These notes report only estimates from a machine-learned model of what the named methods would give, not calculations or measurements. Some random noise has been added.

Estimated total binding energy (neutral cluster relative to all its separate neutral parts, positive if bound) for the vacancy-centred GaSn3V cluster in Si (surrogate HSE06): about 3.5 eV.
Here the pair dissociation energy (energy needed to split the neutral pair into isolated neutral defects) for one Se atom in place of a host Ge atom next to O occupying one Ge site in SiGe (F-43m) is given by surrogate HSE06 as 1.5 eV.
Evaluating the interstitial detachment energy (cost of moving the added interstitial far from the cluster, all species neutral) for the Na_i defect trapped by a vacancy whose nearest neighbours include two Sn in Si with surrogate HSE06 gives 1.6 eV.
System: the dopant-decorated vacancy Be2V in Si (Fd-3m) after capturing a single Fe interstitial (remark: all defects neutral); functional: surrogate HSE06; stepwise interstitial binding energy: 2.1 eV.
When a single Te atom replacing Si directly beside a substitutional As atom in silicon is treated with surrogate HSE06, the defect-pair binding energy (all species neutral, positive for attraction) is 0.5 eV.
Method: surrogate HSE06; property: capture energy (drop in energy on adding one neutral interstitial to the neutral cluster); structure: an extra vanadium atom between lattice sites bound to a vacancy decorated with three Al on adjacent substitutional sites in Si; value: 2.14 eV.
The predicted incremental binding energy (separate cluster and interstitial minus the combined complex, all neutral) for interstitial Co bound to the N4V complex in Ge, using surrogate HSE06, is 0.5 eV.
This section concerns the centre in SiGe, ordered as zinc blende (the real alloy is random) resulting from the capture of the Hf_i defect by an empty Ge lattice site, whose defect-pair binding energy (all species neutral, positive for attraction) in surrogate HSE06 is about 3.0 eV.
In the surrogate HSE06 description of interstitial Na with a single N interstitial as its nearest neighbour in SiGe, ordered as zinc blende (the real alloy is random), the pair stabilization energy (energy saved by combining two neutral defects into a neutral complex) is 1.47 eV.
The short answer is that the surrogate HSE06 trapping energy (energy released when the neutral cluster binds one more neutral interstitial) for the defect in silicon made by adding interstitial Zn to a vacancy whose nearest neighbours include two Zn is 3.7 eV.
Next is the nearest-neighbour pair of H on a host lattice site and the Li_Si substitutional defect in silicon, where surrogate HSE06 puts the pair binding energy (neutral charge states, negative if unbound) at 2.47 eV.
Property: pair binding strength (energy by which the neutral pair lies below its separate neutral constituents); system: a pair of adjacent defects in SiGe, ordered as zinc blende (the real alloy is random) comprising the Ag_Ge substitutional defect and a single Pt interstitial; surrogate HSE06 value: 1.71 eV.
